Formula	Symmetry	Case	Method	Remark	Result
SrCN2	R-3m, no. 166	Li replacing Sr (Li_Sr)	ML-r²SCAN with HSE06 band edges	further charges may be stable	donor level (+/0) above E_v 0.45 eV
Ca3La4O9 (calcium lanthanum oxide)	R3, no. 146	neutral O vacancy (V_O), under oxygen-rich conditions	ML-DFT (r2SCAN)	-	formation energy 6.43 eV
SrCaHo5V6Ga3	P-6m2, no. 187	-	ML-DFT (r2SCAN)	-	bulk modulus B 53 GPa
Zr3In/AlGaN2(10-10) interface	-	-	ML-DFT (r2SCAN)	-	areal energy density of the interface -1.03 J m-2
intermetallic VCu5Zn4	P4/mmm, no. 123	-	ML-DFT (r2SCAN)	-	estimated band-gap energy 0.00 eV
Mg/F-terminated diamond(100) interface	-	-	ML-r²SCAN with HSE06 band edges	this method failed a lab check	electron Schottky barrier 0.61 eV
amorphous Mg22.4Al13.8Ti4.7Si2.2O56.9	-	-	an ML model of a learned potential	-	dens. 3.04 g/cm^3
BaAl2Ge2O8	P21/c, no. 14	-	ML-DFT (r2SCAN)	-	ε_s 6.8
tetragonal ZnSnAs2(110) with a trigonal Pr2O2S(0001) overlayer, coincidence cell 2	-	-	ML-r²SCAN+rVV10 with HSE06 band edges	4f levels left out	ΔE_v (Pr2O2S relative to ZnSnAs2) -1.66 eV
La3Th2Ge4 (lanthanum thorium germanide)	C2/m, no. 12	(010) slab	ML-DFT (r2SCAN)	-	E_surf 1.02 J m-2
MgGaSiS4	Imma, no. 74	-	ML-hybrid DFT (HSE06)	-	estimated band-gap energy 0.00 eV
La3ScSe6	Cmc21	-	ML-r²SCAN+rVV10 and PBEsol	-	electronic contribution to the dielectric constant 7.18